amorphous Ga41Sn31Si28 oxide / ML-r²SCAN+rVV10 (remark: a learned potential made the glass) / material density: 4.76 g/cc
non-crystalline Te0.58Ge0.36Ag0.06 / ML-r²SCAN+rVV10 (remark: a learned potential made the glass) / material density: 5.72 g/cc
a-BHfSiOx (B:Hf:Si = 41:30:29) / ML-r²SCAN+rVV10 (remark: a learned potential made the glass) / material density: 4.26 g/cc
amorphous Ta66Hf34 oxide / ML-r²SCAN+rVV10 (remark: a learned potential made the glass) / material density: 8.16 g/cc
non-crystalline Si0.71Bi0.29O1.86 / ML-r²SCAN+rVV10 (remark: a learned potential made the glass) / material density: 4.25 g/cc
non-crystalline In0.78Si0.12Ga0.07Hf0.03O1.57 / ML-r²SCAN+rVV10 (remark: a learned potential made the glass) / material density: 6.37 g/cc
non-crystalline Si0.42K0.4B0.18O1.31 / ML-r²SCAN+rVV10 (remark: a learned potential made the glass) / material density: 2.25 g/cc
amorphous B68Na27Al5 oxide / ML-r²SCAN+rVV10 (remark: a learned potential made the glass) / material density: 2.15 g/cc
non-crystalline S0.44As0.3Se0.26 / ML-r²SCAN+rVV10 (remark: a learned potential made the glass) / material density: 3.42 g/cc
non-crystalline Si0.58Ti0.23Al0.12Zn0.07O1.87 / ML-r²SCAN+rVV10 (remark: a learned potential made the glass) / material density: 2.71 g/cc
amorphous Si13Ge3Te27S57 / ML-r²SCAN+rVV10 (remark: a learned potential made the glass) / material density: 3.25 g/cc
non-crystalline Sn0.83Hf0.1Si0.07Ox / ML-r²SCAN+rVV10 (remark: a learned potential made the glass) / material density: 6.55 g/cc